Cu2MnO5 (space group C2/m, no. 12) by ML-r²SCAN+U -> hole mass 3.17 m_e